Estimated by a model fitted to DFT

ML-predicted HSE gives the (Hf_O + W_Hf) complex in monoclinic hafnia a binding energy (positive if they attract) (Hf_O(+2) + W_Hf(0) → Hf_O–W_Hf(+2)) of 2.09 eV.